Estimates for ideal, clean interfaces

When P6/mmm ZrB2(11-20) on Pnma IrSi(011) is calculated with estimated r²SCAN+rVV10, the work of separation is 4.77 J m⁻².
We ran estimated r²SCAN+rVV10 on tetragonal AlGaAs₂(001) [zincblende (100)] on top of cubic CaS(100) and found that its work of separation is 0.77 J m⁻².
We ran estimated r²SCAN+rVV10 on Pm-3m LaPd3(110) on R-3m CdCN2(01-12) (remark: this method failed a lab check: work of separation) and found that its work of separation is 1.2 J m⁻².
We ran estimated r²SCAN+rVV10 on monoclinic Sr₂Ru₃O₁₀(100) on top of trigonal ZrS₂(0001) (remark: this method failed a lab check: work of separation) and found that its work of separation is 0.39 J m⁻².
We ran estimated r²SCAN+rVV10 on I-4 Ni3P(110) on Pnnm OsP2(101) (remark: this method failed a lab check: work of separation) and found that its work of separation is 2.56 J m⁻².
When B₂₇-TiB(101) on top of γ′-Cu₃Al(100) is calculated with estimated r²SCAN+rVV10, the work of separation is 3.49 J m⁻².
When Au(001) on Mo2C(111) (ζ-Fe2N structure) is calculated with estimated r²SCAN+rVV10 (remark: this method has passed no lab check, and failed one on pairs that react), the work of separation is 2.99 J m⁻².
When body-centered tetragonal In(101) on top of hexagonal Hf(101̄0) is calculated with estimated r²SCAN+rVV10, the work of separation is 2.58 J m⁻².